Machine-learning estimates, not calculations

Task: estimate the ML-HSE06 result for a substitutional Re impurity at the Hf site neighboring a Cu interstitial defect (Re_Hf–Cuᵢ) in baddeleyite-type hafnium oxide (remark: shallow levels aren't counted).
Answer: (4+/3+) level relative to the valence band maximum 1.87 eV

Task: estimate the surrogate HSE06 result for a substitutional F impurity at the S site neighboring a substitutional Mg impurity at the Zn site (F_S–Mg_Zn) in zinc-blende ZnS (F-43m) (remark: shallow levels aren't counted).
Answer: (+/-) level relative to the valence band maximum 2.68 eV